To the reader: each result here is what a machine-learned model estimates the named functional would give, not a calculation or measurement. Some random noise has been added.

Going by ML-estimated HSE06 hybrid DFT, the total binding energy (energy released on assembling the neutral cluster from isolated neutral defects) for a complex of one vacancy and one As and three Se on adjoining lattice sites in diamond-cubic germanium (#227) should be 8.1 eV.
If you need the segregation energy per dopant atom for the Ga-on-Ge substitution at the Nb (bcc)/Ge(111) interface (remark: an idealized interface), ML-estimated r2SCAN meta-GGA gives -0.07 eV.
In ML-estimated HSE06 hybrid DFT, the Eb for neutral pair from neutral constituents (isolated defects minus complex) associated with the vacancy–chromium complex (V_Ge–Cr_i) in diamond-cubic Ge is 3.11 eV.
ML-estimated r2SCAN meta-GGA | Bi(0001)/molybdenum disilicide-type MoSi$_2$(110) with an amount of Cr equivalent to 0.43 ML between film and substrate (remark: not checked against measurements) | relaxed film-substrate work of separation | about 1.0 J/m²
Our ML-estimated r2SCAN meta-GGA estimate of the relaxed separation work (lower of the values for leaving the impurity on the film or on the substrate) for Cu(111) on tugarinovite-type MoO$_2$(010) with C at 0.42 monolayer coverage trapped beneath the film (remark: not checked against measurements) is 0.99 J/m².
For the pair binding strength (energy by which the neutral pair lies below its separate neutral constituents) for the H_Se substitutional defect as a nearest neighbour of the Zn-on-Mo substitution in monolayer MoSe$_2$, the ML-estimated HSE06 hybrid DFT value is 1.08 eV.
Checked the ML-estimated r²SCAN+rVV10 impurity-modified work of separation for an interface holding C impurities at 2.1e14 cm⁻² between Na(110) and TaN-terminated TaN(0001) (ε-TaN type) (remark: this method has passed no lab check, and failed one on pairs that react) and got about 1.8 J/m².
If ML-estimated r2SCAN meta-GGA is used for In(101)/Mo-terminated cubic perovskite-type SrMoO$_3$(001) with 14.0 atoms of B per square nanometre between film and substrate (remark: not checked against measurements), the resulting work of separation after relaxation is 0.88 J/m².
The ML-estimated HSE06 hybrid DFT data give the defect binding energy (pair and separate parts all uncharged, positive means bound) for an extra C atom on the monolayer and an added B atom on top of the layer side by side in monolayer MoSe$_2$ as 0.0 eV.
Entry for the Ga_Si substitutional defect in the interfacial region of NbRh$_3$ (relaxed from COD 1539040)/SiGe(001) (remark: an idealized interface): ML-estimated r2SCAN meta-GGA interface segregation energy (referenced to the dopant inside the semiconductor, negative if the best interface site attracts it) = about -0.78 eV.
